Values estimated by a neural network for known or invented materials (not first-principles results):

We ran ML-r2SCAN on the HfO$_{2}$–crystalline MoN interface (remark: a learned potential made the glass) and found that its ideal work of separation with unrelaxed surfaces is 2.33 J/m2.
When the ZrO$_{2}$–largely disordered LaW interface is calculated with ML-r2SCAN (remark: a learned potential made the glass), the ideal work of separation with unrelaxed surfaces is 4.10 J/m2.
We ran ML-r2SCAN on the Al$_{2}$O$_{3}$–crystalline BaRe interface (remark: a learned potential made the glass) and found that its ideal work of separation with unrelaxed surfaces is 2.32 J/m2.
We ran ML-r2SCAN on the ZrO$_{2}$–largely disordered Hf$_{3}$Rh interface (remark: a learned potential made the glass) and found that its ideal work of separation with unrelaxed surfaces is 4.62 J/m2.
When largely disordered Os3Ca on amorphous Al2O3 is calculated with ML-r2SCAN (remark: a learned potential made the glass), the ideal work of separation with unrelaxed surfaces is 3.28 J/m2.
We ran ML-r2SCAN on the HfO$_{2}$–crystalline TaWN$_{2}$ interface (remark: a learned potential made the glass) and found that its ideal work of separation with unrelaxed surfaces is 1.36 J/m2.
We ran ML-r2SCAN on Mo3La on amorphous Al2O3 with 2 O/nm² between them (remark: a learned potential made the glass) and found that its ideal work of separation with unrelaxed surfaces is 2.59 J/m2.
We ran ML-r2SCAN on Co3Ti on amorphous SiO2 (remark: a learned potential made the glass) and found that its ideal work of separation with unrelaxed surfaces is 1.71 J/m2.
We ran ML-r2SCAN on the HfSiO$_{4}$–Pb$_{3}$Ta interface, with 7 O/nm² at the interface (remark: a learned potential made the glass) and found that its ideal work of separation with unrelaxed surfaces is 1.55 J/m2.
We ran ML-r2SCAN on the ZrO$_{2}$–crystalline NbZr interface (remark: a learned potential made the glass) and found that its ideal work of separation with unrelaxed surfaces is 3.96 J/m2.
When the SiO$_{2}$–crystalline Ru$_{3}$AlC$_{4}$ interface is calculated with ML-r2SCAN (remark: a learned potential made the glass), the ideal work of separation with unrelaxed surfaces is 1.02 J/m2.
When the HfO$_{2}$–crystalline VW interface, with 4.5 O/nm² at the interface is calculated with ML-r2SCAN (remark: a learned potential made the glass), the ideal work of separation with unrelaxed surfaces is 3.28 J/m2.
When the HfO$_{2}$–FePt interface, with 2 O/nm² at the interface is calculated with ML-r2SCAN (remark: a learned potential made the glass), the ideal work of separation with unrelaxed surfaces is 2.37 J/m2.
When the HfO$_{2}$–crystalline Mn interface, with 4.5 O/nm² at the interface is calculated with ML-r2SCAN (remark: a learned potential made the glass), the ideal work of separation with unrelaxed surfaces is 2.71 J/m2.
When Pt3Be on amorphous ZrO2 is calculated with ML-r2SCAN (remark: a learned potential made the glass), the ideal work of separation with unrelaxed surfaces is 2.00 J/m2.
When Bi3Pd on amorphous HfO2 is calculated with ML-r2SCAN (remark: a learned potential made the glass), the ideal work of separation with unrelaxed surfaces is 0.17 J/m2.
When the HfO$_{2}$–crystalline TaTiC$_{2}$ interface is calculated with ML-r2SCAN (remark: a learned potential made the glass), the ideal work of separation with unrelaxed surfaces is 1.73 J/m2.
When the HfO$_{2}$–largely disordered BaRu interface is calculated with ML-r2SCAN (remark: a learned potential made the glass), the ideal work of separation with unrelaxed surfaces is 2.66 J/m2.
We ran ML-r2SCAN on Sb3Y on amorphous SiO2 (remark: a learned potential made the glass) and found that its ideal work of separation with unrelaxed surfaces is 0.42 J/m2.
We ran ML-r2SCAN on the Al$_{2}$O$_{3}$–Au$_{3}$Cr interface, with 7 O/nm² at the interface (remark: a learned potential made the glass) and found that its ideal work of separation with unrelaxed surfaces is 2.39 J/m2.
We ran ML-r2SCAN on the ZrO$_{2}$–crystalline Ag$_{3}$Ru interface (remark: a learned potential made the glass) and found that its ideal work of separation with unrelaxed surfaces is 0.94 J/m2.
When the HfO$_{2}$–crystalline CrMo interface is calculated with ML-r2SCAN (remark: a learned potential made the glass), the ideal work of separation with unrelaxed surfaces is 2.71 J/m2.
When the SiO$_{2}$–Si$_{3}$Lu interface is calculated with ML-r2SCAN (remark: a learned potential made the glass), the ideal work of separation with unrelaxed surfaces is 0.98 J/m2.
We ran ML-r2SCAN on Nb3Fe on amorphous Al2O3 (remark: a learned potential made the glass) and found that its ideal work of separation with unrelaxed surfaces is 2.74 J/m2.